Source of all values: a machine-learned model estimating the named method's output, not calculations or measurements. Some random noise has been added.

Using surrogate r²SCAN+rVV10, we find that the impurity-modified work of separation for Ti-terminated Ti5Si3(10-11) (Mn5Si3 structure) covered first with 9.0e14 atoms/cm² of P and then with Ir(111) (remark: this method has passed no lab check, and failed one on pairs that react) is 3.2 J/m².
This section concerns one Ru atom in an interstitial position placed at the Ni2B-on-Si(100) interface (remark: an idealized interface), whose segregation energy (negative when the best interface site is more stable than a site inside the semiconductor) in surrogate r2SCAN meta-GGA is about -2.29 eV.
When Cr at an interstitial site added to a single Sb2V defect in α-germanium (remark: all defects neutral) is treated with surrogate HSE06 hybrid DFT, the interstitial trapping energy is 2.37 eV.
For the Se_O–Se_O pair in quartz-type germanium dioxide, the binding energy of the complex (positive means attraction) for neutral defects expected from surrogate HSE06 hybrid DFT is about -0.6 eV.
Within the surrogate r2SCAN meta-GGA approximation, the dopant segregation energy (best interface site relative to the semiconductor interior, negative if the interface is preferred) for the Nb interstitial at the Si(100) face beneath a layer of Er5Si3 (remark: an idealized interface) takes the value -2.3 eV.
Using surrogate r2SCAN meta-GGA, we find that the solute segregation energy (energy with the dopant at its preferred interface site less that with it in the semiconductor) for an interstitial Fe atom placed at the a-La0.9Ga0.1O1.5-on-SiGe(100) interface (remark: an idealized interface; a learned potential made the glass) is -0.3 eV.
